Approximate values: calculated results with some random noise added.

The (0/-2) transition level above the valence band that approximate hybrid DFT (HSE06) assigns to the Ga–As complex (Ga_Si–As_Si) in low quartz (silica) is 5.03 eV.
In this work, the E_seg (from bulk Si) for substitutional Bi on Ge or Si sites at the Si0.5Ge0.5/Si(001) interface (incorporated dose: 1.69x10^14 at/cm2) (remark: the alloy is an ordered stand-in) at the approximate DFT (r2SCAN) level is 0.04 eV.
Estimated Ev(first layer) - Ev(second layer) for In0.5Ga0.5P/Al0.5Ga0.5As on In0.5Ga0.5P(001) (approximate HSE06+SOC): about -0.36 eV.
Using approximate DFT (r2SCAN), we find that the (+1/0) donor level above the valence band for Al on Ge's site next to Hf on Ge's site in α-quartz GeO2 (P3121) (remark: the host may rearrange around Al_Ge–Hf_Ge(+1)) is 0.1 eV.
The predicted ΔE (substituting for Ga in bulk GaAs, relative to the main interface site) for B substituting for Ga or In at the In0.5Ga0.5P/GaAs(001) interface (incorporated dose: 1.56x10^14 at/cm2), using approximate hybrid DFT (HSE06), is 0.10 eV.
Entry for In on Ga's site next to O on As's site in zinc-blende GaAs (F-43m): approximate hybrid DFT (HSE06) metastable (+1/0) donor level below the conduction band = about 0.59 eV.
In this work, the Ev(first layer) - Ev(second layer) for In0.5Ga0.5As0.875Sb0.125/In0.125Al0.875Sb on GaP0.0625Sb0.9375(001) at the approximate HSE06+SOC level is about -0.12 eV.
Q: What is the approximate r²SCAN+rVV10 with HSE06 band edges Ev(bottom layer) - Ev(top layer) for GeH on HfS2 (remark: unreliable, as it has next to no gap; this method failed a lab check: barrier for holes)? A: -1.84 eV.
Approximate hybrid DFT (HSE06) predicts the E_bind (neutral pair from neutral constituents, > 0 is attractive) for the Sn–Mg complex (Sn_In–Mg_Zn) in monoclinic IGZO (InGaZnO4) (P2/m, compositionally ordered alloy) to be -0.06 eV.
If you need the energy at the top of the highest solute-atom jump for Pt migration by the vacancy mechanism in Ag (Fm-3m, fcc, on Ag's site, paired with a vacancy of Ag), approximate DFT (r2SCAN) gives about 0.78 eV.
For C on O's site next to Ca on Hf's site in monoclinic HfO2 (P21/c), the (0/-1) acceptor level below the conduction band expected from approximate hybrid DFT (HSE06) is 2.50 eV.
As for the Ti–Sc complex (Ti_Hf–Sc_Hf) in orthorhombic hafnium oxide (HfO2) (Pca21), the (-2/-3) triple acceptor level above the valence band with approximate DFT (r2SCAN) comes out at about 4.51 eV.
